ML estimates for possibly hypothetical materials (not simulated directly):

ML-r2SCAN gives the (110) face of Mg1 Si2 (I4/mmm) an adsorption energy of H by r2SCAN of -0.12 eV.

ML-r2SCAN gives a-HfO2 covered by IrRh, interfacial oxygen 7 nm⁻² (remark: a learned potential made the glass; this method failed a lab check) an effective work function of 5.98 eV.

ML-r2SCAN+U, with HSE06's ε∞ predicts that LiCrSi2O6 (C2/c) has a static permittivity of 7.8.

ML-HSE06 with spin–orbit coupling gives In0.4375Ga0.5625As/In0.625Al0.375As0.4375P0.5625 on GaAs0.5625Sb0.4375(001) (remark: this method failed a lab check) a hole barrier from the first layer into the second of 0.40 eV.

an ML model of a learned potential predicts that As4Si9Sb87 glass has a density of 5.52 g/cm³.

ML-HSE06 gives Bi3 In1 Te4 (Pm) an estimated band gap of 0.00 eV.

ML-r2SCAN+rVV10 predicts that monolayer BiOI on ZrSiS has a unrelaxed work of separation of 0.25 J/m².

ML-r2SCAN predicts that C3 U1 Zr2 (Fddd) has a bulk modulus of 209 GPa.

ML-r2SCAN gives a neutral vacancy on the sulfur sublattice in Ba1 Na4 O4 S13 (Imm2) (under sulfur-rich conditions) a defect formation energy of 0.08 eV.

ML-r2SCAN+rVV10 gives 86.8SiO2–9.9B2O3–3.3CaO glass (mol%) (remark: a learned potential made the glass) a Young's modulus of 56 GPa.

ML-r2SCAN gives the (11-2) surface of Er2C2Te (C2/m) a surface energy of 0.65 J/m2.

ML-r2SCAN predicts that Mg on ZnO(0001) has an interface energy of -6.92 J/m².

ML-r2SCAN gives Mg3ScN3 (P1) (at 300 K) an isotopically pure lattice thermal conductivity of 8.8 W/(m K).

ML-r2SCAN gives the (211) face of Cu2 Fe1 Na1 O4 (Pmn21) a surface energy of 0.90 J/m2.

an ML model of a dielectric-dependent hybrid with spin–orbit coupling predicts that Ca0.5Pb0.5Zr0.5Ge0.5O3/SrZr0.5Sn0.5O3 on KTaO3(001) (remark: this method failed a lab check) has an electron barrier from the first layer into the second of 0.77 eV.

ML-r2SCAN gives Ca2In3Al5 (Ibam) a bulk modulus of 55 GPa.